These calculated values have been blurred a little, so none is exact

quartz-type GeO<sub>2</sub>, defect pair of substitutional fluorine on the oxygen site and substitutional fluorine on the oxygen site by approximate HSE06 -> pair binding energy ((F<sub>O</sub>-F<sub>O</sub>)<sup>×</sup> from F<sub>O</sub>′ + F<sub>O</sub><sup>•</sup>, energy cost of separating the pair) 2.53 eV